Learned estimates of DFT results for known or invented materials

At the ML-r2SCAN+rVV10 level, tetragonal Ra3Y2S6 [I4/mmm] shows an effective mass of a hole (m*_h) of 1.01 m₀.